Values estimated by a neural network for known or invented materials

Compound	Space group	Functional	Result
triclinic C15H15NSe2	P-1, triclinic	ML-r2SCAN+rVV10	effective mass (holes) 5.9 mₑ
orthorhombic Ti2Si31C33	Pmmm, orthorhombic	ML-DFT-r2SCAN	effective mass (holes) 0.80 mₑ
orthorhombic K2GeTe2	Cmc2_1, orthorhombic	ML-r2SCAN+rVV10, averaged at 300 K	average hole effective mass 1.38 mₑ
MgBiO2Br	P21/m	ML-r2SCAN+rVV10	effective mass (holes) 1.56 mₑ
Ba2TiSe4	Pnma	ML-r2SCAN+rVV10	effective mass (holes) 0.96 mₑ
triclinic CsRb2Ba3Zr3S12	P1, triclinic	ML-r2SCAN+rVV10	effective mass (holes) 3.21 mₑ
orthorhombic CsRbPdSe2	Imm2, orthorhombic	ML-DFT-r2SCAN	effective mass (holes) 1.32 mₑ
trigonal SrPt(AsO4)2	P-3, trigonal	ML-DFT-r2SCAN	effective mass (holes) 3.7 mₑ
orthorhombic HfZrTi2O8	Pnnm, orthorhombic	ML-DFT-r2SCAN	effective mass (holes) 2.14 mₑ
monoclinic C13H9Cu2IN4	P2_1/m, monoclinic	ML-r2SCAN+rVV10	effective mass (holes) 5.1 mₑ
triclinic C22H12N6NiS4	P-1, triclinic	ML-r2SCAN+rVV10	effective mass (holes) 6.5 mₑ
monoclinic NaMnGeF5	C2/c, monoclinic	ML-r2SCAN+U	effective mass (holes) 3.9 mₑ